A fitted model's guesses for known or invented materials (not first-principles results)

When the (130) surface of Zr3GeO in Cmcm is calculated with ML-DFT (r2SCAN), the specific surface energy is 1.41 J m-2.
We ran ML-DFT (r2SCAN) on AuZn3Y2(111) in #69 and found that its specific surface energy is 1.15 J m-2.
We ran ML-DFT (r2SCAN) on Ba2Sc2O7C(0001) in #164 and found that its specific surface energy is 0.61 J m-2.
When TaYRa2O6(110) in #87 is calculated with ML-DFT (r2SCAN), the specific surface energy is 1.23 J m-2.